Estimates for ideal, clean interfaces

{"compound": "orthorhombic KO(010) covered by tetragonal NbTe₄(110)", "method": "surrogate r2SCAN+rVV10", "remark": "this method failed a lab check: work of separation", "work of separation (WoS) [J/m2]": 0.24}
{"compound": "rhombohedral Sb₂Te₃(0001) covered by cubic TiRu(100)", "method": "surrogate r2SCAN+rVV10", "remark": "this method failed a lab check: work of separation", "work of separation (WoS) [J/m2]": 2.53}
{"compound": "Pm-3m CsPbCl3(100) on I4/mmm Sr2TiO4(001)", "method": "surrogate r2SCAN+rVV10", "work of separation (WoS) [J/m2]": 0.8}
{"compound": "P63/mmc Mo2GaC(0001) on P4/mmm FePt(001)", "method": "surrogate r2SCAN+rVV10", "work of separation (WoS) [J/m2]": 5.54}
{"compound": "hexagonal BaNiO₃(11-20) covered by tetragonal AgTaF₆(001)", "method": "surrogate r2SCAN+rVV10", "work of separation (WoS) [J/m2]": 1}
{"compound": "tetragonal AgGaS₂(101) covered by tetragonal AlInAs₂(001) [zincblende (100)]", "method": "surrogate r2SCAN+rVV10", "work of separation (WoS) [J/m2]": 0.85}
{"compound": "fcc Cu(110) covered by monoclinic NbTe₂(20-1)", "method": "surrogate r2SCAN+rVV10", "work of separation (WoS) [J/m2]": 1.3}
{"compound": "hexagonal ZrNi₃(10-10) covered by trigonal Ti₃O(0001)", "method": "surrogate r2SCAN+rVV10", "work of separation (WoS) [J/m2]": 5.23}
{"compound": "P63/mmc Hf(0001) on P4/nmm SnO(001)", "method": "surrogate r2SCAN+rVV10", "remark": "this method failed a lab check: work of separation", "work of separation (WoS) [J/m2]": 1.56}
{"compound": "cubic Ba₃SnO(110) covered by orthorhombic Pd₂B(101)", "method": "surrogate r2SCAN+rVV10", "work of separation (WoS) [J/m2]": 1.45}
{"compound": "hexagonal PbI₂(0001) [4H polytype] covered by fcc Th(111)", "method": "surrogate r2SCAN+rVV10", "remark": "this method failed a lab check: work of separation", "work of separation (WoS) [J/m2]": 0.78}
{"compound": "cubic NiAl(110) covered by D03 Fe₃Si(110)", "method": "surrogate r2SCAN+rVV10", "work of separation (WoS) [J/m2]": 4.03}
{"compound": "fcc Pt(111) covered by cubic ScPd₃(111)", "method": "surrogate r2SCAN+rVV10", "work of separation (WoS) [J/m2]": 4.29}
{"compound": "cubic Ge(100) covered by monoclinic Ga₂Se₃(010)", "method": "surrogate r2SCAN+rVV10", "work of separation (WoS) [J/m2]": 0.9}
{"compound": "hexagonal Tc(10-11) covered by trigonal Ag₂F(01-11)", "method": "surrogate r2SCAN+rVV10", "work of separation (WoS) [J/m2]": 2.78}
{"compound": "mullite-type Bi₂Al₄O₉(010) covered by cubic Si(100)", "method": "surrogate r2SCAN+rVV10", "work of separation (WoS) [J/m2]": 1.41}